Reminder to self: ML-estimated highest zone-centre phonon frequency of HNO5Zn2 = 3092 cm-1.

The ML-estimated highest phonon frequency of Cs4FN takes the value 382 cm⁻¹.

CsF10Lu3 has an ML-estimated highest zone-center phonon frequency that is 510 wavenumbers.

At 300 K, tetragonal Eu0.005Lu0.995NbO4 (space group I41/amd) has an ML-estimated highest phonon frequency of 838 cm⁻¹.